Machine-learning estimates (not simulated directly)

## Cu(110)/ML GeS contact
ML-r2SCAN+rVV10 results
work of separation without relaxation: 1.72 J m-2

## KTl3Br6 (P21/c)
ML-r2SCAN+rVV10 results
effective mass (holes): 2.73 m0

## CuZn(110)/MoSi2(101) (molybdenum disilicide type)
ML-r2SCAN+rVV10 results
remark: this method failed a lab check
reversible work per unit area to separate the interface into two free surfaces: 2.95 J m-2

## ZnGaON (P3m1), (10-13) surface
ML-r2SCAN results
ionization potential: 5.73 eV

## melt-quenched amorphous Ta0.68Hf0.28Zr0.04O2.34
ML-r2SCAN+rVV10 results
remark: a learned potential made the glass
density (d): 7.99 g/cm^3

## La3Ga5SnO14 (P3)
ML-r2SCAN results
predicted band gap Eg: 4.03 eV

## Ni8BaBe3Si4 (Pm-3m)
ML-r2SCAN results
bulk modulus K: 150 GPa

## TiTaBO6 (P-421m)
ML-r2SCAN results
optical dielectric constant calculated with r2SCAN: 5.43

## amorphous Si57P43
ML-r2SCAN results
remark: a learned potential made the glass
density (d): 3.06 g/cm^3

## Tl(0001)/ML Bi2Se3 contact
ML-r2SCAN+rVV10 results
work of separation without relaxation: 0.52 J m-2

## Lu2RhSc (Fm-3m)
ML-r2SCAN results
room-temperature resistivity: 43.7 μΩ cm

## CaYIn2Fe5S8O4 (P-3)
ML-r2SCAN+rVV10 results
shear modulus μ: 25.0 GPa